1. CaHf4O9 (space group I-4), interstitial O: ML-HSE (remark: further charges may be stable) (0/+1) CTL above the VBM 0.89 eV
2. Co₂Al₄O₉ (space group C2/m), Ti_Co: an ML model of the study of a defect (r²SCAN, against HSE06's band edges) (remark: further charges may be stable) E_f(defect) at EF = (EV + EC)/2 for the most favorable chemical potentials 0.55 eV
3. NbSeCl₃ (space group P2/c), O_Cl: ML-HSE (remark: further charges may be stable) (0/+1) CTL above the VBM 0.20 eV
4. TiZr₄S₈ (space group R-3m), neutral V_S, under sulfur-rich conditions: ML-r²SCAN E_f 3.86 eV
5. Ba2WO5 (space group Pbca): ML-HSE06+D3 ΔHf -2.82 eV/atom
6. Hf₂ZrN₂ (space group C2/m): ML-r²SCAN intrinsic resistivity at 300 K 34.9 μΩ cm
7. KAlS₂ (space group R-3m), (10-14) surface: ML-r²SCAN IP 4.90 eV
8. Y₃RhGe₃ (space group P4/m), (130) surface: an ML model of the study of adsorption in HSE06 (starting from r²SCAN's structures) HSE06 adsorption energy of O -2.17 eV
9. Ba₈Mn₄Ta₂Sb₂O₂₃ (space group I-4m2), (312) surface: ML-r²SCAN E_surf 1.09 J/m2
10. In0.9375Ga0.0625P/AlAs0.5Sb0.5 on Al0.6875Ga0.3125As(001): ML-HSE06 + SOC (remark: this method failed a lab check) valence band offset (first layer relative to the second layer) -0.55 eV
11. Ni₂Ga₃/6H-SiC(000-1) interface: ML-r²SCAN interface energy 1.89 J/m2
12. Al (space group Fm-3m), dilute As solute: ML-r²SCAN dissolution energy from the elemental solute 0.78 eV
13. TlRhPaSe₃ (space group Cmcm): ML-HSE estimated energy gap 0.00 eV
14. Ag₂CdSnSeS₃ (space group Cm), N_Se: ML-HSE (remark: further charges may be stable) (-1/0) CTL above the VBM 0.55 eV
15. MoSn₅ (space group P2₁2₁2): ML-r²SCAN estimated energy gap 0.00 eV
16. NdAgTi₂O₆ (space group Pmc2₁), temperature: 300: ML-r²SCAN average LTC at 300 K excluding isotope scattering, from r2SCAN Boltzmann transport calculations 2.42 W/m-K